Predictions of a model fitted to DFT for known or invented materials

Within ML-DFT-r2SCAN, amorphous Si62Ta29Al9 oxide (remark: a learned potential made the glass) is found to have a predicted gap with tail states of 3.9 eV.